Compound	Symmetry	Method	Predicted VBM–CBM gap [eV]
trigonal ordered Hf1.5Ti1.5PoO8	P31m, #157	ML-GW (G0W0 from r2SCAN)	4.38